Rough figures, taken from calculations and perturbed at random

| Compound | Case | Method | Remark | Result |
|---|---|---|---|---|
| monoclinic HfO2 | Al_Hf substitution paired with Lu at a Hf site | approximate HSE06 | the host may rearrange around Al_Hf–Lu_Hf(0) | charge transition level (0/-2) below the conduction band minimum 4.09 eV |
| bixbyite Sc2O3 | nearest-neighbour configuration of the V_O defect and N substituting for O | approximate HSE06 | - | transition level below conduction band (0/-1) 1.09 eV |